Surrogate-model predictions

## theta-Al2O3, Ti_Al substitutional defect and the Sb-on-Al substitution on neighbouring sites
ML-HSE06 results
binding energy for all-neutral constituents: 0.3 eV

## m-HfO2, nearest-neighbor pair of a Na atom occupying a Hf site and Li substituting for Hf
ML-predicted HSE06 results
complex binding energy for total charge 0: 1.47 eV